# Predictions of a model fitted to DFT for real and hypothetical materials (not simulated directly)

Ce$_{4}$Ge$_{3}$Pt in Cm by ML-r²SCAN -> product of resistivity and electron mean free path along the most favourable axis 34.2 ×10⁻¹⁶ Ω m²
Mg2VFe4Sn6 in P3 by ML-r²SCAN -> bulk resistivity × electron mean free path 36.5 ×10⁻¹⁶ Ω m²
La12SiGeP4Se3S3 in I4mm by ML-r2SCAN+rVV10 -> average speed of sound 3.06 km s⁻¹
CaHfY$_{2}$ in P4/mmm by ML-r²SCAN -> interband ε$_{2}$ averaged over 800–2500 nm 37.2
CuSc$_{2}$Te$_{5}$Y in P$\bar{1}$ by ML-r2SCAN+rVV10 -> ratio of bulk to shear moduli (K/G) 1.76
As$_{7}$NaSn$_{6}$ in R$\bar{3}$ by ML-r²SCAN -> θ$_{D}$ 225 K
Ru$_{7}$Sc$_{3}$Sn$_{4}$ in C2/m by ML-r²SCAN -> real part of the dielectric function at 633 nm 2.8
LaMg$_{2}$Zn in P2$_{1}$3 by ML-r²SCAN -> electronic density of states at the Fermi level N(E$_{F}$) 0.485 per eV per atom
In$_{4}$La$_{3}$Pt$_{2}$ in P$\bar{6}$ by ML-r²SCAN -> elastic constant C$_{12}$ 51 GPa
Ag$_{2}$HgSeSiTe$_{3}$ in Cm by ML-r2SCAN+rVV10 and r2SCAN -> average energy of the polar longitudinal-optic modes 13.1 meV
Ge$_{2}$MgSr$_{3}$ (130) in Ibam by ML-r²SCAN -> estimated E$_{gap}$ at the surface 0.40 eV
In$_{3}$Pt$_{13}$ in Fd$\bar{3}$m by ML-r²SCAN -> bulk resistivity × electron mean free path 11.3 ×10⁻¹⁶ Ω m²